Estimated by a model fitted to DFT

{"compound": "C49 ZrSi2(001)/bcc V(110)", "method": "estimated r2SCAN+rVV10", "interfacial work of separation [J m⁻²]": 3.96}
{"compound": "Fm-3m DyH2(110) on Pnma PdSi(111)", "method": "estimated r2SCAN+rVV10", "interfacial work of separation [J m⁻²]": 2.09}
{"compound": "cubic Mg2Sn(111)/tetragonal CsN3(110)", "method": "estimated r2SCAN+rVV10", "interfacial work of separation [J m⁻²]": 0.26}
{"compound": "tetragonal CaO2(001)/orthorhombic FeSe2(010)", "method": "estimated r2SCAN+rVV10", "interfacial work of separation [J m⁻²]": 0.33}